Surrogate-model predictions

Formula  Functional  Remark  Interfacial work of separation [J/m2]
tetragonal Bi2MgO6(110) with a cubic SrF2(110) overlayer  surrogate r2SCAN+rVV10  -  0.81
Pm-3m TbZn(110) on P63/mcm Zr5Al3C(10-10)  surrogate r2SCAN+rVV10  -  2.42
cubic Rh2P(100) with a tetragonal TiAl(001) overlayer  surrogate r2SCAN+rVV10  -  6.78
tetragonal AgLaOS(001) with a cubic Ni(110) overlayer  surrogate r2SCAN+rVV10  this method failed a lab check: work of separation  2.33
tetragonal OsAl2(101) with a rhombohedral PdCoO2(01-12) overlayer  surrogate r2SCAN+rVV10  this method failed a lab check: work of separation  2.65
tetragonal SrTiN2(001) with a rhombohedral NaTmS2(10-14) overlayer  surrogate r2SCAN+rVV10  -  1.34
orthorhombic PdGe(101) with an orthorhombic ZrPtGe(100) overlayer  surrogate r2SCAN+rVV10  -  3.39
monoclinic PbTi3O7(001) with a cubic ZnSe(111)B overlayer  surrogate r2SCAN+rVV10  -  0.97
I4/mmm In(110) on Fm-3m Pd(100)  surrogate r2SCAN+rVV10  -  3.51
hexagonal ZnS(0001)A [4H polytype] with a hexagonal MoC(11-20) overlayer  surrogate r2SCAN+rVV10  this method failed a lab check: work of separation  1.33
SiO2(101) (P41212) with a hexagonal Nd(0001) overlayer  surrogate r2SCAN+rVV10  this method failed a lab check: work of separation  2.77
I41/amd TiO2(112) on P21/m ZrSe3(101)  surrogate r2SCAN+rVV10  -  0.4
P-3m1 SiTe2(01-11) on Pm-3m VIr3(100)  surrogate r2SCAN+rVV10  -  3.64
tetragonal TaNi2(110) with a hexagonal Sr(10-11) overlayer  surrogate r2SCAN+rVV10  -  2.13
cubic LiAlGe(110) with a cubic BN(110) overlayer  surrogate r2SCAN+rVV10  -  0.77
Cmc21 Al4CO4(110) on P-31m Li2ZrF6(10-10)  surrogate r2SCAN+rVV10  -  0.99
rhombohedral Ba3P2O8(0001) with a tetragonal SnO2(101) overlayer  surrogate r2SCAN+rVV10  -  0.57
hexagonal Ru(10-10) with a TiSi2(111) (Fddd) overlayer  surrogate r2SCAN+rVV10  -  4.74
interface between Ag(111) and W-terminated W2B(001)  surrogate r2SCAN+rVV10  this method has passed no lab check, and failed one on pairs that react  3.35
CuAu(101) on LiTaO3(10−10) (lithium niobate structure)  surrogate r2SCAN+rVV10  this method failed a lab check: a work of adhesion's change between two substrates  0.79
tetragonal Cu2ZnGeSe4(101) with a hexagonal V2AlC(10-10) overlayer  surrogate r2SCAN+rVV10  this method failed a lab check: work of separation  1.58
monoclinic ZnSiO3(100) with a tetragonal IrO2(101) overlayer  surrogate r2SCAN+rVV10  this method failed a lab check: work of separation  1.45
orthorhombic NaMgF3(010) with a tetragonal ZnGa2S4(100) overlayer  surrogate r2SCAN+rVV10  -  0.3
interface between La(111) and rutile-structured TiO2(100)  surrogate r2SCAN+rVV10  this method failed a lab check: a work of adhesion's change between two substrates  2.06
interface between Au(001) and V-terminated V3Si(001)  surrogate r2SCAN+rVV10  this method has passed no lab check, and failed one on pairs that react  3.57
tetragonal IrO2(110) with a hexagonal Dy(0001) overlayer  surrogate r2SCAN+rVV10  -  5.87
P63mc AlN(10-10) on Pnma YAlO3(110)  surrogate r2SCAN+rVV10  -  2.6
Fm-3m BaF2(110) on Fd-3m La2Zr2O7(110)  surrogate r2SCAN+rVV10  -  0.66
interface between Rh(111) and Mo-terminated Mo3Si(001)  surrogate r2SCAN+rVV10  this method has passed no lab check, and failed one on pairs that react  4.37
hexagonal NbAu2(11-20) with a rhombohedral Ni3S2(10-11) overlayer  surrogate r2SCAN+rVV10  -  2.4
tetragonal Y2BiO2(103) with a hexagonal Cd(10-10) overlayer  surrogate r2SCAN+rVV10  -  0.83
cubic Li3Sb(100) with a hexagonal Ru(0001) overlayer  surrogate r2SCAN+rVV10  this method failed a lab check: work of separation  2.15